{"formula": "Sc3Ho8Te4Se", "sg": "Pm", "xc": "ML-r2SCAN+rVV10", "formation energy from the elements [eV per atom]": -1.03}
{"formula": "C10H10Br4N4Zn", "sg": "C2/c", "xc": "ML-r2SCAN+rVV10", "effective mass (holes) [m₀]": 4.9}
{"formula": "IrK2Si3", "sg": "Cm", "xc": "ML-r2SCAN", "electrical resistivity at 300 K [micro-ohm cm]": 64}
{"formula": "VTi9Ta2Ge5(110) surface", "sg": "P4/mbm", "xc": "ML-r2SCAN", "workfunction [eV]": 4.06}
{"formula": "amorphous Fe84B8Si8", "xc": "ML-r2SCAN", "remark": "a learned potential made the glass", "energy of formation [eV per atom]": 0.03}
{"formula": "Ga5NiLu3", "sg": "P-62m", "xc": "ML-r2SCAN", "predicted band-gap energy [eV]": 0.00}
{"formula": "Li12H14Cl2N2PdS", "sg": "P-1", "xc": "ML-r2SCAN+rVV10", "effective mass (holes) [m₀]": 7.1}
{"formula": "ZrK2Te3O12", "sg": "R-3m", "xc": "ML-r2SCAN", "static dielectric constant ε0": 16.2}
{"formula": "Ga2NiTi3(110) surface", "sg": "P4/mmm", "xc": "ML-RPBE", "RPBE adsorption energy of OH [eV]": -1.40}
{"formula": "BaAgBiO3", "sg": "P21/m", "xc": "ML-r2SCAN and r2SCAN+rVV10", "static dielectric constant ε0": 15.8}
{"formula": "melt-quenched amorphous BWOx (B:W = 83:17)", "xc": "ML-r2SCAN+rVV10", "remark": "a learned potential made the glass", "volumetric mass density [g/cm3]": 3.01}
{"formula": "ScCu", "sg": "Pm-3m", "xc": "ML-r2SCAN", "predicted band-gap energy [eV]": 0.00}
{"formula": "tetragonal MgF2(110)/cubic Bi2Sn2O7(110) heterojunction", "xc": "ML-r2SCAN+rVV10 with HSE06 band edges", "valence-band offset (MgF2 minus Bi2Sn2O7) [eV]": -3.53}
{"formula": "RhKF4", "sg": "C2/c", "xc": "ML-r2SCAN", "formation energy from the elements [eV per atom]": -2.29}
{"formula": "SrSn6Ru3CTe6", "sg": "R3", "xc": "ML-r2SCAN", "modulus of rigidity [GPa]": 51}
{"formula": "ZrCuAgSe3", "sg": "Cmcm", "xc": "ML-r2SCAN", "modulus of rigidity [GPa]": 22.5}